ML-r²SCAN+rVV10 predicts that Bi (0001) on top of ZnO (10−10) (remark: this method failed a lab check) has a work of separation of 0.58 J/m^2.

ML-r²SCAN+rVV10 predicts that Os (0001) on top of TaSi2 (11−21) (remark: this method failed a lab check) has a work of separation of 4.90 J/m^2.

ML-r²SCAN+rVV10 gives Be(0001) on AlPO4(10−12) (berlinite structure) (remark: this method failed a lab check) a work of separation of 0.44 J/m^2.

ML-r²SCAN+rVV10 predicts that TiAl (101) on top of WC-terminated W2C (110) (remark: this method failed a lab check) has a work of separation of 4.43 J/m^2.